crystal  space group  case  theory  remark  result
AgVO2(TeO3)  P2/m  at 300 K  ML-r2SCAN+U+rVV10  -  isotope-pure lattice thermal conductivity (LTC) 1.58 W/m-K
amorphous Fe53Ba41Y6 oxide  -  -  ML-r2SCAN+rVV10  a learned potential made the glass  gravimetric density 5.22 g/cm3
K4Na8Pb3F18  P-1  interstitial Pb, in the growth that favours it most  ML-r2SCAN with HSE06 band edges  further charges may be stable  defect formation energy at mid-gap 2.85 eV
a-Si₄₁W₅₉  -  -  ML-r²SCAN  a learned potential made the glass  gravimetric density 13.47 g/cm3
Ti4Re3  I4/mmm  (110) surface  ML-LDA  -  WF 4.78 eV
amorphous ZrO₂/In₃Al interface  -  -  ML-r²SCAN  a learned potential made the glass  work of separation W_sep without relaxation 0.99 J/m²
Nb(100)–1L-arsenene interface  -  -  ML-r2SCAN+rVV10  -  ideal work of separation (unrelaxed) 5.49 J/m²
Li₂Ni₃Sb₂  No. 156  (10-11) slab  ML-RPBE  -  RPBE ΔE_ads(*O) -0.05 eV
cubic Co₂FeAl(111) on trigonal BaMg₂As₂(0001)  -  -  ML-r2SCAN+rVV10  this method failed a lab check  work of separation (WoS) 2.27 J/m²
LiRa₂PO₂N₂  No. 36  (111) slab, from the bulk band edges  ML-HSE  -  ionization potential (IP) 2.99 eV
junction between In₀.₄₃₇₅Al₀.₅₆₂₅As₀.₅₆₂₅P₀.₄₃₇₅ and Ge₀.₉₀₆₂₅Si₀.₀₉₃₇₅ (substrate: In₀.₃₇₅Al₀.₆₂₅As(001))  -  -  ML-HSE06 + spin-orbit coupling  this method failed a lab check  hole barrier from In₀.₄₃₇₅Al₀.₅₆₂₅As₀.₅₆₂₅P₀.₄₃₇₅ into Si₀.₀₉₃₇₅Ge₀.₉₀₆₂₅ -1.06 eV
Rh  Fm-3m  dilute Ru solute  ML-r²SCAN  -  enthalpy of solution from the pure element 0.11 eV
YPdSb  No. 216  selenium dopant on an antimony site (SeSb)  ML-r2SCAN with HSE06 band edges  further charges may be stable  trap level Et − Ev (+/0) 0.40 eV
a-Al₀.₆₈Hf₀.₂₇Si₀.₀₅OxNy (N/(N+O) = 0.5)  -  -  ML-r2SCAN with HSE06's shift  a learned potential made the glass; this method failed a lab check  estimated Tauc band gap 4.00 eV
Br in the Cu matrix (T = 500 K)  -  -  ML-r²SCAN  -  free energy change per solute atom on segregation from the bulk to grain boundaries -1.15 eV
CoAl(110) on a Sc-terminated ScB₂(11−21) substrate  -  -  ML-r2SCAN+rVV10  this method failed a lab check  interfacial cleavage energy 2.50 J/m²
C₁₂Cl₈CuN₅S₂  No. 2  -  ML-r2SCAN+rVV10  -  E_form 0.08 eV atom⁻¹
Hf₅Zn₁₁PdRuAu  No. 8  -  ML-r²SCAN  -  E_form -0.35 eV atom⁻¹
a-Nb₀.₄₂Ti₀.₃₂W₀.₂Si₀.₀₆O₂.₄₁  -  -  ML-r2SCAN+rVV10  a learned potential made the glass  gravimetric density 4.34 g/cm3
orthorhombic SrNbO₃(100) deposited on orthorhombic Si₂CN₄(100)  -  -  ML-r2SCAN+rVV10 with HSE06 band edges  this method failed a lab check  Schottky barrier Φn 2.40 eV
(Nb,Ho)Ox-inserted amorphous SiO₂/HfO₂ (inserted cations: 75% Nb, 25% Ho)  -  -  ML-r²SCAN  a learned potential made the glass; this method failed a lab check; the HfO2 is largely crystalline  threshold voltage shift -0.146 V
orthorhombic YF₃(010) on hexagonal NbN(10-10)  -  -  ML-r2SCAN+rVV10  this method failed a lab check  work of separation (WoS) 0.62 J/m²
junction between Al₀.₅₆₂₅Ga₀.₄₃₇₅As₀.₁₈₇₅Sb₀.₈₁₂₅ and GaAs (substrate: GaAs(110))  -  -  ML-HSE06 + spin-orbit coupling  this method failed a lab check  hole barrier from Al₀.₅₆₂₅Ga₀.₄₃₇₅As₀.₁₈₇₅Sb₀.₈₁₂₅ into GaAs 0.80 eV
Lu₆TeO₁₂  No. 148  -  ML-r²SCAN  -  shear modulus G 79 GPa
Ti₅CN₄  No. 166  -  ML-r²SCAN  -  bulk modulus B 291 GPa
PtMoO₄  No. 2  (11-1) slab, from the bulk band edges  ML-r²SCAN  -  ionization potential (IP) 6.21 eV
AcCuAs₂  No. 129  (102) slab  ML-r2SCAN+rVV10  -  WF 3.62 eV
hafnium  No. 194  dilute Cu solute  ML-r²SCAN  -  enthalpy of solution from the pure element 0.66 eV
Fe₂Ni₂PbCl₁₂  No. 1  -  ML-r2SCAN+U+rVV10  -  shear modulus G 9.3 GPa
WCuSi₂  No. 139  -  ML-r²SCAN  -  ωp 4.15 eV
a-Si₀.₇Al₀.₂₂B₀.₀₈O₁.₈₅  -  -  ML-r2SCAN+rVV10  a learned potential made the glass  gravimetric density 2.28 g/cm3
Y₂Fe₂Pd  No. 71  -  ML-r²SCAN  -  ωp 2.78 eV